Approximate values from a learned model for materials that may not exist (not first-principles results)

formula	symmetry	case	functional	remark	result
triclinic BaS₉	P1	Sn substitutional on S (Sn_S)	an ML model of the study of a defect (r2SCAN+rVV10, against HSE06's band edges)	further charges may be stable	defect formation energy at mid-gap under the most favorable growth conditions 1.79 eV
CaFeZnP	P4/nmm	(001) surface	ML-r²SCAN	-	workfunction 2.93 eV
amorphous B₀.₇₃₈N₀.₂₆₂:H (35 at.% H, ρ = 2.160 g/cm³)	-	-	ML-r2SCAN+rVV10	a learned potential made the glass	formation energy -0.24 eV atom⁻¹
tetragonal SnLu₂Yb	P4/mmm	-	ML-r²SCAN	-	unscreened plasma frequency 2.65 eV
In0.5625Al0.4375As0.6875Sb0.3125/Cd0.6875Mg0.3125Se0.875Te0.125 on Al0.6875Ga0.3125Sb(001)	-	-	ML-HSE06 + SOC	this method failed a lab check	valence band step from the second layer to the first layer 1.00 eV
orthorhombic NaBO₄H₄	P2₁2₁2₁	-	ML-HSE	-	predicted E_gap 7.15 eV
Ba3Zr2TiO9	P-3m1	(0001) surface	ML-r2SCAN+rVV10	-	surface energy per unit area 1.52 J/m²
cubic Pr₇YSiGe₇Ir₈	F4̄3m	-	ML-r²SCAN	-	bulk elastic modulus 123 GPa
rhombohedral PdCoO₂ (0001)/cubic C (100) stack	-	-	ML-r2SCAN+rVV10	this method failed a lab check	ideal work of separation 5.03 J/m²
cubic Fe₄Y₁₁	Fm3̄m	interstitial Y diffusion, path: the easiest	ML-r2SCAN on a learned potential's paths	-	migration barrier E_m 0.59 eV
hexagonal RhLiSb	P6₃/mmc	-	ML-r²SCAN	-	bulk elastic modulus 102 GPa
tetragonal SnAlAgSe₄	I4̄	-	ML-r2SCAN+rVV10	-	G-modulus 16.1 GPa